Estimates for ideal, clean interfaces

## copper indium telluride (110)/NbRuSb(110) interface
surrogate r2SCAN+rVV10 results
W_sep: 1.98 J/m^2

## niobium arsenide (001)/tetrairon nitride (100) interface
surrogate r2SCAN+rVV10 results
W_sep: 4.64 J/m^2

## copper indium diselenide (110)/NaInSe2(01-12) interface
surrogate r2SCAN+rVV10 results
W_sep: 0.35 J/m^2

## Ti6O(0001)/germanium difluoride (101) interface
surrogate r2SCAN+rVV10 results
remark: this method failed a lab check: work of separation
W_sep: 3.36 J/m^2

## gold(100)/titanium silicon carbide (0001) interface
surrogate r2SCAN+rVV10 results
W_sep: 4.44 J/m^2

## sodium iodide (110)/lithium bromide (100) interface
surrogate r2SCAN+rVV10 results
W_sep: 0.23 J/m^2

## P4/mbm KAlF4(001) on P63mc GaN(10-10)
surrogate r2SCAN+rVV10 results
W_sep: 0.36 J/m^2

## Fm-3m InTe(111) on R-3m Bi4Te3(10-14)
surrogate r2SCAN+rVV10 results
remark: this method failed a lab check: work of separation
W_sep: 0.8 J/m^2

## Ge2As2Te5(0001)/hexagonal cadmium sulfide (0001)B interface
surrogate r2SCAN+rVV10 results
W_sep: 0.42 J/m^2

## V3B2(110)/cubic cadmium sulfide (110) interface
surrogate r2SCAN+rVV10 results
remark: this method failed a lab check: work of separation
W_sep: 2.9 J/m^2

## yttrium monosilicide (111)/zirconium ditelluride (0001) interface
surrogate r2SCAN+rVV10 results
W_sep: 0.83 J/m^2

## hafnium oxide (001) (tetragonal zirconia structure)/potassium(110) interface
surrogate r2SCAN+rVV10 results
remark: this method failed a lab check: a work of adhesion's change between two substrates
W_sep: 0.76 J/m^2

## Pm-3m ScPt3(100) on P4/mbm Hf3Si2(100)
surrogate r2SCAN+rVV10 results
W_sep: 4.89 J/m^2

## erbium(0001)/molybdenum diphosphide (010) interface
surrogate r2SCAN+rVV10 results
W_sep: 3.36 J/m^2

## silver(111)/gallium germanium telluride (0001) interface
surrogate r2SCAN+rVV10 results
remark: this method failed a lab check: work of separation
W_sep: 0.61 J/m^2

## Fm-3m ZrO2(110) on Fd-3m ZnAl2S4(110)
surrogate r2SCAN+rVV10 results
W_sep: 0.87 J/m^2